Machine-learning estimates, not calculations

According to ML-predicted HSE, a complex of a strontium-for-scandium substitution and the copper interstitial in cubic scandium oxide (Ia-3, cubic) has a binding energy (positive if they attract) (Sr_Sc(0) + Cu_i(+2) → Sr_Sc–Cu_i(+2)) of 0.61 eV. At the ML-estimated HSE level, a complex of an oxygen-for-nitrogen substitution and a tellurium-for-nitrogen substitution in beta-silicon nitride (P6₃/m, hexagonal) shows a binding energy (positive if they attract) (Fermi level at the conduction band's bottom) of 0.59 eV. According to estimated HSE, a complex of a lanthanum-for-hafnium substitution and a hafnium-site vacancy in m-hafnium oxide (remark: shallow levels aren't counted) has a transition level above valence band (0/-1) of 1.12 eV. According to ML-estimated HSE, P on C's site next to interstitial Cu in 4H-SiC (P63mc) has a binding energy (positive if they attract) (between neutral defects) of 1.28 eV.